Estimated by a model fitted to DFT

formula	space group	system	method	pair binding energy (positive means attraction) for (Nb_Hf-W_Hf)^3+ from Nb_Hf^+ + W_Hf^2+ [eV]
monoclinic HfO2	P21/c	Nb on Hf's site next to W on Hf's site	ML-predicted HSE06	-0.23